1. ScTi2Mn2Si6Os (space group Immm), neutral Si vacancy, Si-rich: ML-r²SCAN defect formation energy 1.9 eV
2. MoHoGe (space group P4/nmm, #129), neutral Ge-site vacancy, Ge-rich: ML-r²SCAN defect formation energy 3.7 eV
3. Al$_3$YO$_6$ (space group C2/c, #15), neutral O-site vacancy, O-rich: ML-r²SCAN defect formation energy 6.6 eV
4. CrTi$_3$C$_2$ (space group P6$_3$/mmc, #194), neutral Cr-site vacancy, Cr-rich: ML-r²SCAN defect formation energy 1.3 eV